ML-r²SCAN with HSE06 band edges gives MoNi3 in contact with Si(111) (remark: this method failed a lab check) an electron barrier of 0.55 eV.
ML-r²SCAN+rVV10 with HSE06 band edges predicts that the Rh(001)/orthorhombic perovskite-structured NaTaO3(120) interface has an electron barrier of 0.75 eV.
ML-HSE gives Sc2MoO3(SeO3)3 (P-1) an electronic permittivity of 3.71.
ML-r²SCAN+rVV10 predicts that melt-quenched amorphous Ta0.58Ga0.33Si0.09O2.125 (remark: a learned potential made the glass) has a formation energy of -2.73 eV/atom.
ML-r²SCAN predicts that a (310)-oriented surface of Sc2NbAs (Fm-3m) has a work function of 3.27 eV.
ML-r²SCAN predicts that Cd2Sn2Sb3P (R3) has an energy of formation of -0.06 eV per atom.
ML-r²SCAN gives a ZrRu/a-HfSiO4 gate stack (remark: a learned potential made the glass) a unrelaxed work of separation of 2.30 J/m².
ML-r²SCAN+rVV10 gives C18H10FeN6Ni (P-1) a predicted band gap of 1.76 eV.